Machine-learning estimates, not calculations

ML-r2SCAN+rVV10 gives an AgMg(110)/BeO(10−10) stack (remark: this method failed a lab check: a work of adhesion's change between two substrates) a work of interfacial separation per unit area of 0.95 J/m^2. ML-r2SCAN+rVV10 gives NbRu(101)/YF3(010) (remark: this method failed a lab check: work of separation) an interface separation energy of 1.24 J/m^2. ML-r2SCAN+rVV10 predicts that I4/mmm MoSi2(110) on P-3m1 Sc2C(0001) has an interface separation energy of 3.39 J/m^2. ML-r2SCAN+rVV10 predicts that Mo2C(111)/SrGa4(101) has an interface separation energy of 3.13 J/m^2. ML-r2SCAN+rVV10 gives MgCu2(110)/trigonal SiO2(10-11) (remark: this method failed a lab check: work of separation) an interface separation energy of 2.72 J/m^2. ML-r2SCAN+rVV10 predicts that Ir(111) on LiYF4(112) (scheelite structure) (remark: this method failed a lab check: a work of adhesion's change between two substrates) has a work of interfacial separation per unit area of 0.54 J/m^2. ML-r2SCAN+rVV10 gives Pm-3m Ba3SnO(100) on Cmc21 SrBi2Ta2O9(100) (remark: this method failed a lab check: work of separation) an interface separation energy of 1.8 J/m^2. ML-r2SCAN+rVV10 predicts that Cmcm BaCu4S3(010) on R-3m NaHoS2(0001) has an interface separation energy of 0.96 J/m^2.